Estimates, from a fitted model

Figure 3. Structure of ErBa4B3O10, whose ML-estimated thermal conductivity is 2.6 W/(m K).
ZnTlRb2Br7 sample notes — ML-estimated room-temperature thermal conductivity should be 0.314 W m⁻¹ K⁻¹.
The ML-estimated thermal conductivity of TiTe3 lies near 2.84 W/(m K).
RT ML-estimated thermal conductivity κ of Hf2Gd2Se7: 1.39 W/(m K)